Machine-learning estimates, not calculations

With ML-predicted HSE06, we obtain for the C_O-Nb_In pair in bixbyite In2O3 (space group Ia-3) (remark: shallow levels aren't counted) a E(+2/0) − E_VBM of 2.36 eV.
Calculations on the nearest-neighbour configuration of the O vacancy and F substituting for O in MgO (space group Fm-3m) with ML-predicted HSE06 (remark: shallow levels aren't counted) yield a (+3/+2) level measured from the valence band maximum of 2.22 eV.
Calculations on an interstitial Cl atom and Zr occupying one W site on neighbouring sites in 2H-WS2 (space group P63/mmc) with ML-estimated HSE06 (remark: shallow levels aren't counted) yield a transition level above valence band (0/-1) of 0.14 eV.
Calculations on Te substituting for O next to interstitial Si in alpha-quartz SiO2 with surrogate HSE06 (remark: shallow levels aren't counted) yield a +3/+2 level, VBM-referenced of 0.25 eV.
With surrogate HSE06, we obtain for Al occupying one Ga site immediately neighbouring N on the O sublattice in monoclinic Ga2O3 (remark: shallow levels aren't counted) a transition level for +5/+4 relative to the VBM of 0.26 eV.
Calculations on substitutional P on the Si site as a nearest neighbour of one In atom in place of a host Si atom in β-Si3N4 with ML-estimated HSE06 (remark: shallow levels aren't counted) yield a thermodynamic +1/0 level above the valence band of 0.02 eV.
With ML-predicted HSE06, we obtain for one Au atom in place of a host Ge atom adjacent to one H atom in an interstitial position in SiGe, ordered as zinc blende (the real alloy is random) (remark: shallow levels aren't counted) an energy of the +1/0 transition above the valence band top of 0.01 eV.
Calculations on W on Hf's site next to Zr on Hf's site in o-HfO2 (space group Pca21) with estimated HSE06 (remark: shallow levels aren't counted) yield a location of ε(-4/-6) above the valence band edge of 5.86 eV.
With surrogate HSE06, we obtain for a complex of P substituting for O and Sc in place of one Ce atom in ceria (CeO2) (space group Fm-3m) (remark: shallow levels aren't counted) a transition level above valence band (+4/+2) of 1.86 eV.
With ML-HSE06, we obtain for Ge on the Ga site next to O in place of one As atom in zinc-blende GaAs (space group F-43m) (remark: shallow levels aren't counted) an energy of the +2/0 transition above the valence band top of 0.33 eV.
Calculations on the nearest-neighbour pair of Ta occupying one Al site and interstitial O in corundum (Al2O3) with estimated HSE06 (remark: shallow levels aren't counted) yield a (-2/-4) level measured from the valence band maximum of 7.97 eV.
With surrogate HSE06, we obtain for the As_P-Zn_Ga pair in zinc-blende GaP (space group F-43m) (remark: shallow levels aren't counted) a 0/-1 level relative to the VBM of 0.12 eV.